Surrogate-model predictions

Task: estimate the ML-estimated r2SCAN+rVV10 result for rhombohedral Zr₃O(112̄3)/orthorhombic BaPd(010).
Answer: work of separation W_sep 1.84 J/m²

Q: What does ML-estimated r2SCAN+rVV10 give for tetragonal Cs₂HgO₂(001)/tetragonal Sr₄As₂O(001)?
A: The work of separation W_sep is 0.47 J/m².

Q: What does ML-estimated r2SCAN+rVV10 give for tetragonal SmSF(001)/cubic ZnGa₂O₄(110)?
A: The work of separation W_sep is 0.94 J/m².

Task: estimate the ML-estimated r2SCAN+rVV10 result for hexagonal LaZn₅(101̄0)/rhombohedral B₁₃C₂(011̄2).
Answer: work of separation W_sep 3.63 J/m²

Task: estimate the ML-estimated r2SCAN+rVV10 result for hexagonal La(0001)/cubic KCl(100) (remark: this method failed a lab check: work of separation).
Answer: work of separation W_sep 0.38 J/m²

Task: estimate the ML-estimated r2SCAN+rVV10 result for tetragonal TiAl(001)/cubic LaTe(100).
Answer: work of separation W_sep 1.91 J/m²

Q: What does ML-estimated r2SCAN+rVV10 give for cubic HfRu(100)/cubic HoHg(110)?
A: The work of separation W_sep is 3.42 J/m².

Q: What does ML-estimated r2SCAN+rVV10 give for P-3m1 HfTe2(0001) on Fm-3m ThO2(111) (remark: this method failed a lab check: work of separation)?
A: The work of separation W_sep is 0.56 J/m².

Task: estimate the ML-estimated r2SCAN+rVV10 result for hexagonal Ti(0001)/rhombohedral RbLaO₂(0001) (remark: this method failed a lab check: work of separation).
Answer: work of separation W_sep 0.38 J/m²

Task: estimate the ML-estimated r2SCAN+rVV10 result for tetragonal BaO₂(110)/rhombohedral Y₆WO₁₂(112̄0).
Answer: work of separation W_sep 1.1 J/m²

Q: What does ML-estimated r2SCAN+rVV10 give for Fm-3m Rh(100) on Pnnm RuP2(010) (remark: this method failed a lab check: work of separation)?
A: The work of separation W_sep is 4.11 J/m².

Q: What does ML-estimated r2SCAN+rVV10 give for Fd-3m YPt2(100) on Fm-3m LaMg3(110)?
A: The work of separation W_sep is 2.66 J/m².

Q: What does ML-estimated r2SCAN+rVV10 give for W(110) [Pm3̄n]/cubic Bi₄Si₃O₁₂(110) (remark: this method failed a lab check: work of separation)?
A: The work of separation W_sep is 2.56 J/m².

Q: What does ML-estimated r2SCAN+rVV10 give for Au(001) on HfSi2(111) (C49 structure) (remark: this method has passed no lab check, and failed one on pairs that react)?
A: The work of separation W_sep is 2.44 J/m².

Q: What does ML-estimated r2SCAN+rVV10 give for F-43m NiMnSb(100) on Pnnm CaCl2(100) (remark: this method failed a lab check: work of separation)?
A: The work of separation W_sep is 0.73 J/m².

Task: estimate the ML-estimated r2SCAN+rVV10 result for tetragonal VNi₃(001)/cubic HgF₂(100) (remark: this method failed a lab check: work of separation).
Answer: work of separation W_sep 3.67 J/m²

Q: What does ML-estimated r2SCAN+rVV10 give for rhombohedral NiS(022̄1)/hexagonal Zn(0001)?
A: The work of separation W_sep is 1.21 J/m².

Q: What does ML-estimated r2SCAN+rVV10 give for Pnma ZrGe(001) on P4/mmm TiAl(110)?
A: The work of separation W_sep is 2.76 J/m².

Task: estimate the ML-estimated r2SCAN+rVV10 result for cubic Mo₃Si(110)/cubic HfO₂(110) (remark: this method failed a lab check: work of separation).
Answer: work of separation W_sep 2.21 J/m²

Q: What does ML-estimated r2SCAN+rVV10 give for P6/mmm HfB2(10-11) on Pm-3m FeRh(100)?
A: The work of separation W_sep is 5.18 J/m².

Task: estimate the ML-estimated r2SCAN+rVV10 result for cubic Rh(100)/hexagonal Na₃Sb(0001) (remark: this method failed a lab check: work of separation).
Answer: work of separation W_sep 1.66 J/m²

Q: What does ML-estimated r2SCAN+rVV10 give for orthorhombic TaB(010)/cubic K₂PtCl₆(100) (remark: this method failed a lab check: work of separation)?
A: The work of separation W_sep is 1.07 J/m².

Task: estimate the ML-estimated r2SCAN+rVV10 result for cubic PrHg(110)/trigonal PtSe₂(0001).
Answer: work of separation W_sep 1.52 J/m²

Task: estimate the ML-estimated r2SCAN+rVV10 result for cubic RuAl(111)/orthorhombic TaIrTe₄(001).
Answer: work of separation W_sep 1.83 J/m²